Estimated by a model fitted to DFT

Task: estimate the ML-predicted r²SCAN+rVV10 result for a film of Pd3Sn(111) (Pm-3m) on MoO2(100) (P4_2/mnm).
Answer: work of separation 1.13 J/m^2

Q: What does ML-predicted r²SCAN+rVV10 give for a film of Sb2S3(100) (Pnma) on BeSe(100) (F-43m)?
A: The work of separation is 0.42 J/m^2.

Q: What does ML-predicted r²SCAN+rVV10 give for a film of NbSb2(20-1) (C2/m) on Nb(100) (Im-3m)?
A: The work of separation is 2.87 J/m^2.

Task: estimate the ML-predicted r²SCAN+rVV10 result for a film of PtF4(100) (Fdd2) on Ba3V2O8(0001) (R-3m).
Answer: work of separation 0.83 J/m^2

Task: estimate the ML-predicted r²SCAN+rVV10 result for a film of MgAu(110) (Pm-3m) on ZnSnP2(110) (I-42d) (remark: this method failed a lab check: work of separation).
Answer: work of separation 1.4 J/m^2

Q: What does ML-predicted r²SCAN+rVV10 give for a film of TiSi(110) (Pnma) on RbSmO2(10-14) (R-3m) (remark: this method failed a lab check: work of separation)?
A: The work of separation is 1.03 J/m^2.

Q: What does ML-predicted r²SCAN+rVV10 give for P63/mmc Ti2InN(0001) on Pm-3m CoAl(110)?
A: The work of separation is 4.86 J/m^2.

Task: estimate the ML-predicted r²SCAN+rVV10 result for the PdSi(011)/Al(001) interface (remark: this method has passed no lab check, and failed one on pairs that react).
Answer: work of separation 2.25 J/m^2